Predictions of a model fitted to DFT for known or invented materials:

ML-r2SCAN meta-GGA gives Al2FeLu in #63 (remark: probably metallic, and in good metals electrons carry most of the heat) a lower limit of lattice thermal conductivity of 0.87 W/m-K.

ML-r2SCAN meta-GGA predicts that Sc2MgGaC in P4/mmm (remark: probably metallic, and in good metals electrons carry most of the heat) has a lower limit of lattice thermal conductivity of 1.32 W/m-K.

ML-r2SCAN+U gives GeMnO4 in #13 a lower limit of lattice thermal conductivity of 2.41 W/m-K.

ML-r2SCAN meta-GGA gives Al2Rh in #181 (remark: probably metallic, and in good metals electrons carry most of the heat) a lower limit of lattice thermal conductivity of 1.26 W/m-K.

ML-r2SCAN meta-GGA predicts that GaGe2Mo in #191 (remark: probably metallic, and in good metals electrons carry most of the heat) has a lower limit of lattice thermal conductivity of 1.01 W/m-K.

ML-r2SCAN meta-GGA predicts that CaGa6Y2 in #191 (remark: probably metallic, and in good metals electrons carry most of the heat) has a lower limit of lattice thermal conductivity of 0.829 W/m-K.

ML-r2SCAN meta-GGA predicts that CaNi4Sr in #216 (remark: probably metallic, and in good metals electrons carry most of the heat) has a lower limit of lattice thermal conductivity of 0.83 W/m-K.

ML-r2SCAN+rVV10 predicts that Bi3Hf2P3Te3Y in #2 (remark: probably metallic, and in good metals electrons carry most of the heat) has a lower limit of lattice thermal conductivity of 0.397 W/m-K.

ML-r2SCAN meta-GGA gives MnNb3 in #221 (remark: probably metallic, and in good metals electrons carry most of the heat) a lower limit of lattice thermal conductivity of 0.87 W/m-K.

ML-r2SCAN meta-GGA predicts that Bi2NiO6Pt in #6 has a lower limit of lattice thermal conductivity of 0.87 W/m-K.

ML-r2SCAN meta-GGA gives LiO15Sc12Sr2 in #87 (remark: probably metallic, and in good metals electrons carry most of the heat) a lower limit of lattice thermal conductivity of 1.79 W/m-K.

ML-r2SCAN+rVV10 gives Ba12In4CoIr in C2/c (remark: probably metallic, and in good metals electrons carry most of the heat) a lower limit of lattice thermal conductivity of 0.222 W/m-K.

ML-r2SCAN meta-GGA predicts that Fe9MgSc2 in #166 (remark: probably metallic, and in good metals electrons carry most of the heat) has a lower limit of lattice thermal conductivity of 1.16 W/m-K.

ML-r2SCAN meta-GGA gives AlBaZr6 in #187 (remark: probably metallic, and in good metals electrons carry most of the heat) a lower limit of lattice thermal conductivity of 0.565 W/m-K.

ML-r2SCAN meta-GGA predicts that BiCa2O6Sb in #146 has a lower limit of lattice thermal conductivity of 1.10 W/m-K.

ML-r2SCAN meta-GGA gives GeNi2Pd2Si in #99 (remark: probably metallic, and in good metals electrons carry most of the heat) a lower limit of lattice thermal conductivity of 1.07 W/m-K.

ML-r2SCAN meta-GGA gives BaGe2InNi2O7Th2 in #156 (remark: probably metallic, and in good metals electrons carry most of the heat) a lower limit of lattice thermal conductivity of 0.86 W/m-K.

ML-r2SCAN meta-GGA gives SrRhCoC2 in I-4m2 (remark: probably metallic, and in good metals electrons carry most of the heat) a lower limit of lattice thermal conductivity of 1.17 W/m-K.

ML-r2SCAN+rVV10 predicts that KB8TeOs2Au in P21 (remark: probably metallic, and in good metals electrons carry most of the heat) has a lower limit of lattice thermal conductivity of 1.18 W/m-K.

ML-r2SCAN meta-GGA predicts that LaTi3Zn3Bi4Pd6 in R-3 (remark: probably metallic, and in good metals electrons carry most of the heat) has a lower limit of lattice thermal conductivity of 0.539 W/m-K.

ML-r2SCAN meta-GGA gives O4ReSr in #2 a lower limit of lattice thermal conductivity of 0.798 W/m-K.

ML-r2SCAN+rVV10 gives As3InNa6 in #11 a lower limit of lattice thermal conductivity of 0.555 W/m-K.

ML-r2SCAN meta-GGA gives NaAgXeO2 in P-1 a lower limit of lattice thermal conductivity of 0.492 W/m-K.

ML-r2SCAN meta-GGA predicts that NiBi7 in Fm-3m (remark: probably metallic, and in good metals electrons carry most of the heat) has a lower limit of lattice thermal conductivity of 0.263 W/m-K.

ML-r2SCAN+rVV10 gives BiOSc3 in #221 (remark: probably metallic, and in good metals electrons carry most of the heat) a lower limit of lattice thermal conductivity of 0.746 W/m-K.

ML-r2SCAN meta-GGA gives BCa3Pd18Si2Th3 in #174 (remark: probably metallic, and in good metals electrons carry most of the heat) a lower limit of lattice thermal conductivity of 0.704 W/m-K.

ML-r2SCAN+rVV10 gives CrTe2Y6 in #189 (remark: probably metallic, and in good metals electrons carry most of the heat) a lower limit of lattice thermal conductivity of 0.558 W/m-K.

ML-r2SCAN meta-GGA predicts that CoMn2N4Si in #82 (remark: probably metallic, and in good metals electrons carry most of the heat) has a lower limit of lattice thermal conductivity of 1.73 W/m-K.

ML-r2SCAN meta-GGA predicts that Ga3NiV4 in #115 (remark: probably metallic, and in good metals electrons carry most of the heat) has a lower limit of lattice thermal conductivity of 1.16 W/m-K.

ML-r2SCAN meta-GGA predicts that Co5PSb in #123 (remark: probably metallic, and in good metals electrons carry most of the heat) has a lower limit of lattice thermal conductivity of 1.28 W/m-K.

ML-r2SCAN meta-GGA predicts that zirconium carbide (ZrC) in #194 (remark: probably metallic, and in good metals electrons carry most of the heat) has a lower limit of lattice thermal conductivity of 1.72 W/m-K.

ML-r2SCAN+rVV10 predicts that AuS5Sb3 in #12 has a lower limit of lattice thermal conductivity of 0.426 W/m-K.